crystal, space group, case, theory, valence band maximum below the vacuum level [eV]
CaGa4O10·4H2O, P-1, "(010) surface, from the bulk band edges", ML-r²SCAN+U, 6.6
RbAl2SbTe2, I-4m2, "(112) surface, from the bulk band edges", ML-HSE06 hybrid DFT, 5.0
lithium neptunium bromide Li₂NpBr₆, P3̄1m, "(101̄0) surface, from the bulk band edges", ML-HSE06 hybrid DFT, 7.7
RhAgF4, Cmmm, "(110) surface, from the bulk band edges", ML-HSE06 hybrid DFT, 7.6
copper phosphide CuP₁₅, P1̄, "(11̄0) surface, from the bulk band edges", ML-HSE06 hybrid DFT, 5.5
potassium trifluoromagnesate, R3̄c, "(112̄0) surface, from the bulk band edges", ML-r2SCAN meta-GGA, 9.2
Ga₂Al₃La₅Sr₁₀O₂₅, Ima2, "(110) surface, from the bulk band edges", ML-HSE06 hybrid DFT, 5.1
calcium chromate(VI), Pm, "(100) surface, from the bulk band edges", ML-HSE06 hybrid DFT, 8.8